Estimates, from a fitted model

ML-estimated energy gap [eV]:
Cu0.93Cd2.15Ga0.93O2Se2 (F-43m): 1.28
NaSc₁.₇Sb₀.₃O₄: 4.75
Ca0.03Mg0.97B2H8: 7.48
Ga₀.₂Cd₀.₈Sb₀.₁O₀.₉: 1.66
Sm0.9Tb0.1Cu3S3: 1.65
Mg₀.₂Cd₀.₈Sc₂S₄: 2.38
Cd₅K₂Sb₄ (Cmcm): 0.41
FeErTeO₆: 2.18
CuMnEu₃O₆: 1.91
B₂MoCa₆O₁₂: 3.63
Na5Si4Co4O16F: 2.98
PtCs₂F₄: 3.00
Cd₀.₆Mn₀.₄AsS₃: 1.95
Li₀.₄Ga₃Te₅Ag₀.₆: 1.13
IrK₃O₈: 1.29
P₂.₉Nb₀.₁N₅: 3.36
SnTl₂O₂: 1.49
Tb9Sb5Br0.15O4.85: 0.70
CdBrCl: 5.03
Zn₄K₁₀Si₄Se₁₇: 2.96
Ag₇GeTe₅I: 0.66
Ho₀.₈₅Gd₀.₁₅N: 1.50
BaSiAg₂S₄: 2.40
Ba₂CoS₀.₁₅WO₅.₈₅: 2.29
Sb₂Se₀.₃S₂.₇: 1.52
MgRb₃SiBAs₄: 1.61
AlCa₂LiO₄: 6.75
Al₀.₁₂₄Ga₀.₄₉₆Cu₀.₆₃₅Ge₀.₃₇₅S₂ (I4̄2d): 2.36
Cs₂SeI₆: 1.30
CuC₂O₂N₂: 2.26
NaBe2GaTe4: 2.01
Pt₀.₉₃₁₂Pd₀.₀₃₈₈S₂: 0.84